These calculated values have been blurred a little, so none is exact.

For rhombohedral Sb2TeSe2(0001) on monoclinic HfZrO4(001) [ferroelectric hafnia (100)], approximate r2SCAN+rVV10 with HSE06 band edges gives the band offset VBM(Sb2TeSe2) − VBM(HfZrO4) as 3.4 eV.
For P2/c ScTaO4(010) on R-3c Al2O3(01-12), the band offset VBM(ScTaO4) − VBM(Al2O3) expected from approximate r2SCAN+rVV10 with HSE06 band edges is -1.0 eV.
In the approximate r2SCAN+rVV10 with HSE06 band edges description of cubic SrTiO3(100) on tetragonal SrZnF4(001), the band offset VBM(SrTiO3) − VBM(SrZnF4) is about 2.23 eV.
When trigonal Rb2PtC2(10-10) on tetragonal ZrO2(100) is treated with approximate r2SCAN+rVV10 with HSE06 band edges, the band offset VBM(Rb2PtC2) − VBM(ZrO2) is about 3.3 eV.
At the approximate r2SCAN+rVV10 with HSE06 band edges level, the band offset VBM(MgAl2O4) − VBM(La4Ti3O12) for cubic MgAl2O4(111) on rhombohedral La4Ti3O12(0001) is about 0.23 eV.
With the approximate r2SCAN+rVV10 with HSE06 band edges functional, the band offset VBM(AlGaAs2) − VBM(Al5C3N) for tetragonal AlGaAs2(112) [zincblende (110)] on hexagonal Al5C3N(0001) works out to about -0.1 eV.
According to approximate r2SCAN+rVV10 with HSE06 band edges, the band offset VBM(AlInP2) − VBM(ScAl3N4) for tetragonal AlInP2(100) [zincblende (110)] on monoclinic ScAl3N4(010) [wurtzite (11-20)] equals 1.8 eV.
The predicted band offset VBM(TiPtGe) − VBM(Lu2Sn2O7) for cubic TiPtGe(110) on cubic Lu2Sn2O7(110), using approximate r2SCAN+rVV10 with HSE06 band edges, is about 3.6 eV.
